amorphous Al51Si38La11 oxynitride with 12% N / an ML model of a learned potential / density 3.2 g/cm³
a-Si6As8S86 / an ML model of a learned potential / density 2.1 g/cm³
amorphous Si49Ga42Mg9 oxynitride with 5% N / an ML model of a learned potential / density 3.1 g/cm³
a-As41Ga7S45Si7 / an ML model of a learned potential / density 3.2 g/cm³